At the ML-r2SCAN+rVV10 with HSE06 band edges level, the rhombohedral NaTlO₂(101̄4)/orthorhombic Ta₃N₅(001) heterojunction shows a conduction offset (film less substrate) of -2.01 eV.
According to ML-r2SCAN+rVV10 with HSE06 band edges, the cubic La₂O₃(110)/tetragonal HfSiO₄(110) heterojunction has a conduction offset (film less substrate) of -0.93 eV.